Estimated by a model fitted to DFT

rock-salt TbAs(100) grown on SiC(100) (F-43m) by ML-r2SCAN+rVV10 (remark: this method failed a lab check: work of separation) → W_sep 2.71 J/m2
hexagonal Ta4AlC3(0001) grown on monoclinic Ga4GeO8(20-1) by ML-r2SCAN+rVV10 (remark: this method failed a lab check: work of separation) → W_sep 3.5 J/m2
tetragonal PdHg(110) grown on pyrochlore Bi2Ru2O7(111) by ML-r2SCAN+rVV10 → W_sep 1.03 J/m2
tetragonal Cu2WS4(001) grown on monoclinic As2Te3(001) by ML-r2SCAN+rVV10 → W_sep 0.28 J/m2
Pm-3m HoTl(100) on Fm-3m Rh(111) by ML-r2SCAN+rVV10 → W_sep 4.52 J/m2
P63/mmc NiSb(10-10) on Cmcm SrSn(001) by ML-r2SCAN+rVV10 → W_sep 1.29 J/m2
trigonal Sb2Te(0001) grown on rhombohedral Fe2O3(0001) by ML-r2SCAN+rVV10 (remark: this method failed a lab check: work of separation) → W_sep 0.68 J/m2
cubic CdSe(110) grown on cubic SrO(100) by ML-r2SCAN+rVV10 → W_sep 0.51 J/m2
R-3m HgIn(10-14) on P4/nmm LiOH(001) by ML-r2SCAN+rVV10 (remark: this method failed a lab check: work of separation) → W_sep 0.3 J/m2
monoclinic ZrTe3(001) grown on orthorhombic CaCl2(110) by ML-r2SCAN+rVV10 (remark: this method failed a lab check: work of separation) → W_sep 0.21 J/m2
Na(110) in contact with B-type pentoxide-type Ta2O5(110) by ML-r2SCAN+rVV10 (remark: this method failed a lab check: a work of adhesion's change between two substrates) → W_sep 1.26 J/m2
Pt3Sn(111) in contact with CuAl2-type W2B(101) by ML-r2SCAN+rVV10 (remark: this method has passed no lab check, and failed one on pairs that react) → W_sep 4.18 J/m2
rhombohedral CuAlO2(01-12) grown on cubic InP(110) by ML-r2SCAN+rVV10 → W_sep 0.83 J/m2
cubic YP(100) grown on C49 ZrSi2(001) by ML-r2SCAN+rVV10 → W_sep 1.26 J/m2
P-3m1 SrMg2As2(10-11) on Fm-3m PbTe(111) by ML-r2SCAN+rVV10 → W_sep 0.62 J/m2
Fd-3m YRh2(110) on Im-3m Li(110) by ML-r2SCAN+rVV10 → W_sep 2.36 J/m2
orthorhombic PbBr2(001) grown on hexagonal WS2(0001) by ML-r2SCAN+rVV10 → W_sep 0.24 J/m2
P63mc ZnS(10-10) on R-3m KLaO2(0001) by ML-r2SCAN+rVV10 → W_sep 0.3 J/m2
hexagonal K3Bi(10-10) grown on 4H SiC(0001)A by ML-r2SCAN+rVV10 → W_sep 1.17 J/m2
half-Heusler TaRuSb(100) grown on zinc-blende ZnTe(100) by ML-r2SCAN+rVV10 → W_sep 1.79 J/m2
hexagonal La(0001) grown on wurtz-stannite Cu2CdSiS4(010) by ML-r2SCAN+rVV10 (remark: this method failed a lab check: work of separation) → W_sep 1.44 J/m2
hexagonal Ru(10-11) grown on cubic GaSb(110) by ML-r2SCAN+rVV10 (remark: this method failed a lab check: work of separation) → W_sep 2.78 J/m2
P-6m2 TaN(10-11) on Cmce CoGe2(110) by ML-r2SCAN+rVV10 → W_sep 3.8 J/m2
P213 CoSi(110) on P4/mmm FeNi(101) by ML-r2SCAN+rVV10 → W_sep 3.68 J/m2
hexagonal TaB2(10-12) grown on cubic KHgF3(100) by ML-r2SCAN+rVV10 (remark: this method failed a lab check: work of separation) → W_sep 3.43 J/m2
MAX-phase Ti2AlN(0001) grown on cubic ScB12(110) by ML-r2SCAN+rVV10 → W_sep 5.72 J/m2
P-3m1 PtSe2(0001) on Pm-3m SrTl(111) by ML-r2SCAN+rVV10 → W_sep 1.14 J/m2
fcc Pd(110) grown on CsCl-type NdCd(100) by ML-r2SCAN+rVV10 → W_sep 4.67 J/m2
cubic Nb3Pt(110) grown on chalcopyrite ZnSnSb2(110) by ML-r2SCAN+rVV10 (remark: this method failed a lab check: work of separation) → W_sep 2.8 J/m2
Fm-3m ScB12(111) on Im-3m Mo(111) by ML-r2SCAN+rVV10 → W_sep 5.43 J/m2
bcc Mo(110) grown on orthorhombic KO(111) by ML-r2SCAN+rVV10 (remark: this method failed a lab check: work of separation) → W_sep 0.46 J/m2
Ba(110) on Ga2O3(11−20) (corundum structure) by ML-r2SCAN+rVV10 (remark: this method failed a lab check: a work of adhesion's change between two substrates) → W_sep 2.05 J/m2